Rough figures, taken from calculations and perturbed at random

When the 1NN complex of a single Be atom replacing Al with the Sc-on-Al substitution in wurtzite AlN is calculated with approximate HSE06, the transition level below conduction band (+1/0) is 5.38 eV.
We ran approximate HSE06 on the nearest-neighbour configuration of Mg substituting for Al and the Mg_Al substitutional defect in α-Al2O3 (remark: the host may rearrange around Mg_Al–Mg_Al(+2)) and found that its CBM-referenced depth of ε(+2/+1) is 8.22 eV.
When one Bi atom in place of a host Si atom with the Si_i defect as its nearest neighbour in silicon is calculated with approximate HSE06, the CBM-referenced depth of ε(0/-1) is 0.15 eV.
When the nearest-neighbour pair of substitutional N on the O site and substitutional N on the O site in polar orthorhombic HfO2 is calculated with approximate HSE06, the ε(+3/+2) measured down from the conduction band edge is 4.66 eV.